Estimates for ideal, clean interfaces

formula & theory & remark & work of separation [J/m²] \\
\hline
P-31c Ti3O(0001) on Im-3m W(111) & estimated r2SCAN+rVV10 & - & 5.16 \\
Nb(110) (Im-3m)/CdCN$_2$(01-12) (R-3m) & estimated r2SCAN+rVV10 & this method failed a lab check: work of separation & 2.82 \\
Pm-3m PrHg(100) on P63/mmc La(0001) & estimated r2SCAN+rVV10 & - & 1.91 \\
P-3m1 La2O2Se(0001) on I4/mmm Sr4P2O(001) & estimated r2SCAN+rVV10 & - & 0.73 \\
Mg(10-10) (P6$_3$/mmc)/LiF(100) (Fm-3m) & estimated r2SCAN+rVV10 & this method failed a lab check: work of separation & 0.36 \\
Hf$_5$Ge$_3$(10-10) (P6$_3$/mcm)/TiGa$_3$(112) (I4/mmm) & estimated r2SCAN+rVV10 & - & 3.58 \\
YH$_2$(110) (Fm-3m)/Sb$_2$TeSe$_2$(0001) (R3m) & estimated r2SCAN+rVV10 & this method failed a lab check: work of separation & 1 \\
LaOF(101) (P4/nmm)/InP(111)B (F-43m) & estimated r2SCAN+rVV10 & - & 0.73 \\
Fm-3m ScSe(100) on R-3m RbLaS2(10-11) & estimated r2SCAN+rVV10 & this method failed a lab check: work of separation & 0.32 \\
P-3m1 Co2AlSi2(11-20) on Pm-3n V3Sn(100) & estimated r2SCAN+rVV10 & - & 3.49 \\
MoS$_2$(0001) (R3m)/Zn$_2$SnO$_4$(010) (Imma) [spinel (110)] & estimated r2SCAN+rVV10 & - & 0.49 \\
Mo$_3$Te$_4$(10-11) (R-3)/Sr$_2$Ge(100) (Pnma) & estimated r2SCAN+rVV10 & this method failed a lab check: work of separation & 1.29 \\
TiGa$_3$(001) (I4/mmm)/Ti(0001) (P6$_3$/mmc) & estimated r2SCAN+rVV10 & - & 4.18 \\
C2/m NbAs2(001) on I4/mmm La2O2Te(101) & estimated r2SCAN+rVV10 & this method failed a lab check: work of separation & 0.86 \\
Ti$_3$Al(0001) (P6$_3$/mmc)/Ta$_5$Si$_3$(101) (I4/mcm) & estimated r2SCAN+rVV10 & - & 4.36 \\
CaP(10-10) (P-62m)/BaTiO$_3$(010) (Amm2) & estimated r2SCAN+rVV10 & - & 1.29 \\
Pd(001) on ReB2(10−10) (rhenium diboride structure) & estimated r2SCAN+rVV10 & this method has passed no lab check, and failed one on pairs that react & 4.78 \\
Pb(001) on rock salt-structured HfN(001) & estimated r2SCAN+rVV10 & this method has passed no lab check, and failed one on pairs that react & 1.37 \\
Fddd Sc2S3(001) on P42/mnm GeO2(100) & estimated r2SCAN+rVV10 & - & 0.54 \\
Fdd2 PtF4(010) on C2/c Ta2O5(110) & estimated r2SCAN+rVV10 & - & 0.89 \\
V$_3$Ge(100) (Pm-3n)/Ni$_3$Se$_2$(10-11) (R32) & estimated r2SCAN+rVV10 & - & 2.66 \\
TbZn(110) (Pm-3m)/Cr$_3$C(010) (Pnma) & estimated r2SCAN+rVV10 & - & 3.83 \\
Pt$_2$Si(101) (I4/mmm)/YVO$_4$(100) (I4$_1$/amd) & estimated r2SCAN+rVV10 & this method failed a lab check: work of separation & 0.69 \\
CoGe$_2$(201) (Cmce)/V$_3$Ge(110) (Pm-3n) & estimated r2SCAN+rVV10 & - & 4.42 \\